compound; space group; case; theory; remark; result
In₀.₃₁₂₅Al₀.₁₂₅Ga₀.₅₆₂₅P₀.₆₈₇₅Sb₀.₃₁₂₅–InₓGa₁₋ₓP (x = 0.3125) heterointerface, (001) orientation, at the in-plane lattice constant of GaAs; -; -; ML-HSE06 with spin–orbit coupling; this method failed a lab check; hole barrier from the first layer into the second 0.66 eV
Mn12TePd2Au; Cm; (001) surface; ML-r2SCAN meta-GGA; -; work function 4.19 eV
Bi(0001) on a N-ended Ta₂N(0001) substrate; -; -; ML-r²SCAN+rVV10; this method failed a lab check; work of separation 0.50 J/m²
Hf6SnTe; P4/mmm; -; ML-r2SCAN meta-GGA; -; bulk modulus 115 GPa
LuOCl; No. 166; Luᵢ center; ML-r²SCAN with HSE06 band edges; further charges may be stable; transition level above valence band (+1/0) 5.38 eV
Pm-3m NiAl(110) on Fm-3m CaS(100); -; -; ML-r²SCAN+rVV10 with HSE06 band edges; this method failed a lab check; electron barrier 1.12 eV
K₂CO₃; No. 15; Sm_K center, growth conditions giving the lowest defect formation energy; ML-r²SCAN with HSE06 band edges; further charges may be stable; formation energy with Fermi level in mid gap 0.95 eV
ML PdS₂/MoSi₂(110); -; -; ML-r²SCAN+rVV10; -; unrelaxed work of separation 1.56 J/m²
ordered Cs₁.₅K₀.₅ZnCl₄; No. 164; -; ML-r²SCAN+rVV10; -; hole mass 5.9 m_e
Re(0001) on a KBr(001) substrate; -; -; ML-r²SCAN+rVV10 with HSE06 band edges; -; electron barrier 2.25 eV
ordered LiTa₀.₅Nb₀.₅O₃; No. 146; W_Ta center; ML-DD-RSH-CAM; further charges may be stable; transition level above valence band (+1/0) 4.62 eV
(110) Li₃AlP₂ surface; No. 64; from the bulk band edges; ML-r2SCAN meta-GGA; -; ionization potential 4.14 eV
YBi₃S₆; No. 11; Zr_Y center, growth conditions giving the lowest defect formation energy; ML-r²SCAN+rVV10 with HSE06 band edges; further charges may be stable; formation energy with Fermi level in mid gap 0.25 eV
nitrogen in gold at 450 K; -; -; ML-r2SCAN meta-GGA; -; free energy of segregation to grain boundaries -0.36 eV
In₃AsTeS₂; No. 8; -; ML-r2SCAN meta-GGA; -; electronic permittivity by r2SCAN 7.73
R-3c GaBO3(10-11) on Fm-3m GeTe(100); -; -; ML-r²SCAN+rVV10 with HSE06 band edges; -; valence offset (film less substrate) -4.70 eV